These calculated values have been blurred a little, so none is exact

formula & symmetry & case & theory & remark & result \\
\hline
SiGe & F-43m & mobile interstitial Al, q = +1, ordered zinc-blende & approximate r2SCAN & At the highest saddle the closed shell isn't the lowest electronic state; If the spin changes on the way, to 2 unpaired electrons, the barrier in r2SCAN could be as low as 1.22 eV & diffusion barrier (in all three dimensions) 1.63 eV \\
SnO & P4/nmm & Au migration by the interstitial mechanism, tetragonal, charge +1 & approximate r2SCAN & - & migration energy (within the (0 0 1) plane) 0.22 eV \\
SnO2 & P42/mnm & Zr migration by the interstitial mechanism, rutile, charge +4 & approximate HSE06 & - & diffusion barrier (along [0 0 1]) 1.89 eV \\
β-Ga2O3 & - & C interstitial with charge +4 & approximate HSE06 & - & diffusion barrier (along [0 1 0]) 0.93 eV \\
garnet Y3Al5O12 & - & Pd on interstitial sites in the +2 charge state & approximate r2SCAN & - & activation energy for migration (in all three dimensions) 0.76 eV \\
TiO2 & - & Sc on Ti moving with a neighbouring V_Ti carrying total charge -5, rutile & approximate HSE06 & The guest and the vacancy have formal charges of one sign, so they may repel, and be kept together only by the definition & diffusion barrier (in all three dimensions) 1.99 eV \\
LiTaO3 & R3c & interstitial Ca diffusion, rhombohedral, charge +2 & approximate r2SCAN & In r2SCAN the search met a form with two or more host atoms on other elements' sites, 3.2 eV under the path's top & diffusion barrier (in all three dimensions) 4.86 eV \\
rutile GeO2 & - & interstitially diffusing P in charge state +3 & approximate HSE06 & - & migration barrier (in all three dimensions) 3.12 eV \\
zinc-blende BAs & - & interstitial N atom in charge state -1 & approximate r2SCAN & - & activation energy for migration (in all three dimensions) 1.28 eV \\
ZnS & F-43m & migration of interstitial nickel, zinc-blende, charge +1, unpaired electrons: 1 & approximate r2SCAN & The lowest form's or the saddle's largest moves, in the smaller cell and then in HSE06, add up to over 0.8 Å, so HSE06's value is less sure & migration barrier (in all three dimensions) 0.41 eV \\
TiN & - & He_i, rock-salt & approximate r2SCAN & - & rate-limiting migration barrier (in all three dimensions) 0.75 eV \\
zinc-blende ZnSe & - & diffusing Sb interstitials with charge +3 & approximate HSE06 & - & kinetic barrier to long-range diffusion (in all three dimensions) 0.52 eV \\
GaAs & F-43m & migration of interstitial lanthanum, zinc-blende, charge +3 & approximate r2SCAN & - & migration barrier (in all three dimensions) 1.67 eV \\
bixbyite Sc2O3 & - & +5 state of P_i & approximate r2SCAN & r2SCAN's barrier changed by -0.66 eV from the smaller supercell to the larger, so it may not be converged in the cell's size & migration barrier (in all three dimensions) 2.51 eV \\
orthorhombic Si2N2O & - & F_N–V_N pair [+3] & approximate r2SCAN & r2SCAN's barrier changed by -0.31 eV from the smaller supercell to the larger, so it may not be converged in the cell's size; The guest and the vacancy have formal charges of one sign, so they may repel, and be kept together only by the definition; At the highest saddle the closed shell isn't the lowest electronic state & energy barrier for diffusion (excluding formation) (along [0 1 0]) 4.02 eV \\
MgO & - & Hf_int with charge +4, rock-salt & approximate r2SCAN & 1 of the search's elastic bands or relaxations gave no result, which could hide a lower path; r2SCAN's barrier changed by +1.18 eV from the smaller supercell to the larger, so it may not be converged in the cell's size; In r2SCAN another form that isn't compact lies up to 0.4 eV below the one that the barrier counts from & migration barrier (in all three dimensions) 3.64 eV \\
fcc Ni & - & Cu_Ni + V_Ni complex & approximate r2SCAN & - & hopping barrier for long-range diffusion (in all three dimensions) 1.2 eV \\
AlN & P63mc & interstitial Mn diffusion, wurtzite, charge +2, unpaired electrons: 5 & approximate HSE06 & - & long-range migration barrier (within the (0 0 1) plane) 1.54 eV \\
C & Fd-3m & N migration by the interstitial mechanism, diamond-cubic, charge 0, unpaired electrons: 1 & approximate HSE06 & - & hopping barrier for long-range diffusion (in all three dimensions) 1.51 eV \\
HfZrO4 & - & interstitial Pd atom in the 0 charge state, ordered ferroelectric & approximate HSE06 & - & migration enthalpy (along [1 0 0]) 1.08 eV \\
ZrO2 & P21/c & migration of interstitial Cu, monoclinic, charge +2, unpaired electrons: 1 & approximate r2SCAN & - & energy barrier for diffusion (excluding formation) (in all three dimensions) 2.91 eV \\
CoSi2 & - & B interstitial, fluorite-type & approximate r2SCAN & The final single points moved r2SCAN's barrier by -0.30 eV, so it depends on the k-points, or on which electronic state a run finds; In r2SCAN a form with the displaced host atom further from the guest, or the host further rearranged, lies up to 0.7 eV below the lowest compact form & energy barrier for diffusion (excluding formation) (in all three dimensions) 1.64 eV \\
Y2O3 & Ia-3 & Fe(Y) diffusing via V(Y) in the -3 charge state, bixbyite, unpaired electrons: 5 & approximate HSE06 & - & rate-limiting migration barrier (in all three dimensions) 2.77 eV \\
zinc-blende GaP & - & interstitially diffusing Si, q = +2 & approximate HSE06 & - & migration barrier (in all three dimensions) 1.02 eV \\
GaN & - & interstitially diffusing Co in charge state +1, wurtzite, unpaired electrons: 2 & approximate r2SCAN & - & migration barrier (within the (0 0 1) plane) 0.47 eV \\
MoS2 & P63/mmc & interstitial Au diffusion, bulk 2H, charge +1 & approximate r2SCAN & r2SCAN's barrier changed by -0.11 eV from the smaller supercell to the larger, so it may not be converged in the cell's size & kinetic barrier to long-range diffusion (within the (0 0 1) plane) 0.24 eV \\
Rh & Fm-3m & Ta_Rh bound to a nearest-neighbour Rh vacancy, fcc & approximate r2SCAN & - & migration enthalpy (in all three dimensions) 1.91 eV \\
CdTe & F-43m & N migration by the interstitial mechanism, zinc-blende, charge 0, unpaired electrons: 1 & approximate r2SCAN & The search reached its limit of time before it had tried every likely hop, so a lower path is likelier than usual & hopping barrier for long-range diffusion (in all three dimensions) 0.7 eV \\
SiC & P63mc & vacancy-mediated Bi diffusion, 4H, on Si's site, paired with a vacancy of Si, charge +1, unpaired electrons: 2 & approximate r2SCAN & - & rate-limiting migration barrier (within the (0 0 1) plane) 6.22 eV \\
HfO2 & Pca21 & strontium migration by the vacancy mechanism, polar orthorhombic, on Hf's site, paired with a vacancy of Hf, charge -6 & approximate HSE06 & - & energy barrier for diffusion (excluding formation) (along [0 0 1]) 2.81 eV \\
InP & F-43m & S hopping via vacancies, zinc-blende, on P's site, paired with a vacancy of P, charge 0 & approximate r2SCAN & - & migration energy (in all three dimensions) 2 eV \\
YOF & R-3m & +2 state of diffusing Mg interstitials, rhombohedral & approximate HSE06 & The lowest form's or the saddle's largest moves, in the smaller cell and then in HSE06, add up to over 0.8 Å, so HSE06's value is less sure & diffusion barrier (in all three dimensions) 3.53 eV \\